Output of a DFT surrogate for known or invented materials

crystalline CdNb/a-Al2O3 was studied in ML-DFT-r2SCAN (remark: a learned potential made the glass), where its unrelaxed work of separation equals 1.69 J/m².

Within ML-DFT-r2SCAN, Cu3Ta/a-Al2O3, with 7 O/nm² at the interface (remark: a learned potential made the glass) is found to have a unrelaxed work of separation of 2.51 J/m².

GaSi3/a-HfO2 was studied in ML-DFT-r2SCAN (remark: a learned potential made the glass), where its unrelaxed work of separation equals 1.87 J/m².

Within ML-DFT-r2SCAN, OsW/a-HfSiO4 (remark: a learned potential made the glass) is found to have a unrelaxed work of separation of 1.63 J/m².

Ta3Cu on amorphous Al2O3 with 2 O/nm² between them was studied in ML-DFT-r2SCAN (remark: a learned potential made the glass), where its unrelaxed work of separation equals 2.58 J/m².

Within ML-DFT-r2SCAN, crystalline Ru3Ir/a-HfO2, with 7 O/nm² at the interface (remark: a learned potential made the glass) is found to have a unrelaxed work of separation of 1.58 J/m².

Within ML-DFT-r2SCAN, crystalline Ta3Be/a-ZrO2, with 7 O/nm² at the interface (remark: a learned potential made the glass) is found to have a unrelaxed work of separation of 2.92 J/m².

Within ML-DFT-r2SCAN, Hf3Nb/a-Al2O3 (remark: a learned potential made the glass) is found to have a unrelaxed work of separation of 3.92 J/m².